Learned estimates of DFT results (not calculations).

Within ML-r2SCAN+rVV10, non-crystalline ZnO-In$_{2}$O$_{3}$ (molar ratio 89.5:10.5) (remark: a learned potential made the glass) is found to have a modulus of elasticity in tension of 94 GPa.

Within ML-r2SCAN, non-crystalline SiO$_{2}$–Y$_{2}$O$_{3}$–Al$_{2}$O$_{3}$ (57.1 mol% SiO$_{2}$, 22.1 mol% Y$_{2}$O$_{3}$, 20.7 mol% Al$_{2}$O$_{3}$) (remark: a learned potential made the glass) is found to have an ε$_{s}$ of 9.

Sc$_{6}$As$_{2}$N (P2$_{1}$/c) was studied in ML-r2SCAN+rVV10, where its formation enthalpy equals -1.2 eV/atom.

NdMnGa$_{4}$ (Pbam) was studied in ML-r2SCAN, where its rigidity modulus equals 53 GPa.

Within ML-r2SCAN+rVV10, Ti$_{3}$Sn$_{3}$As$_{2}$O$_{14}$ (P$\bar{1}$) is found to have an average LTC at 300 K excluding isotope scattering, from r2SCAN Boltzmann transport calculations of 2.1 W/(m·K).

Within ML-r2SCAN, Ti3MnIr2 (C2/m) is found to have a bare plasma frequency ω$_{pl}$ of 3.0 eV.

Within ML-r2SCAN+rVV10, non-crystalline Ag$_{29}$Si$_{23}$S$_{48}$ (at.%) (remark: a learned potential made the glass) is found to have a modulus of elasticity in tension of 38 GPa.

Within ML-r2SCANh, a neutral Se vacancy defect (Vac$_{\mathrm{Se}}$) in Na$_{7}$Hf$_{2}$BiSe$_{8}$ (C2/c) (Se-rich) is found to have a defect formation enthalpy ΔH$_{f}$ of 3.6 eV.

tetragonal IrO$_{2}$(110) on a tetragonal CdZnTe$_{2}$(112) [zincblende (110)] substrate was studied in ML-r2SCAN+rVV10 (remark: this method failed a lab check), where its ideal work of separation equals 1.3 J m⁻².

Within ML-HSE06, Pb$_{2}$Cr$_{2}$Ce$_{4}$O$_{13}$ (C2/m) is found to have a high-frequency dielectric constant of 6.4.

Within ML-r2SCAN, the (11$\bar{2}$0) surface plane of Ca$_{2}$BiNbO$_{6}$ (R$\bar{3}$) (from the bulk band edges) is found to have an ionisation energy of 5.4 eV.

In/Cs site exchange in Cs$_{3}$Ba$_{2}$In$_{13}$O$_{23}$ (P1) (charge: 0) was studied in ML-r2SCAN, where its ΔE for site exchange of a nearby atom pair equals 2.6 eV.

Within ML-r2SCAN with HSE06 band edges, a native Se interstitial (Se$_{\mathrm{i}}$) in ordered Zn$_{0.75}$Cd$_{0.25}$Se (P$\bar{4}$3m) (remark: further charges may be stable) is found to have a (1+/0) charge transition level above the VBM of 0.4 eV.

monolayer PbI2 on Pd(100) was studied in ML-r2SCAN+rVV10 with HSE06 band edges (remark: this method failed a lab check), where its φ$_{Bn}$ equals 1.0 eV.

AlAs$_{0.6875}$P$_{0.3125}$/In$_{0.875}$Ga$_{0.125}$As$_{0.625}$Sb$_{0.375}$, strained to In$_{0.25}$Ga$_{0.75}$As (001) was studied in ML-HSE06+SOC (remark: this method failed a lab check), where its conduction band offset (In$_{0.875}$Ga$_{0.125}$As$_{0.625}$Sb$_{0.375}$ relative to AlAs$_{0.6875}$P$_{0.3125}$) equals -0.4 eV.

Within ML-r2SCAN, a dilute Si dopant in Co (Fm$\bar{3}$m) is found to have a solution enthalpy referenced to the pure solute element of -1.1 eV.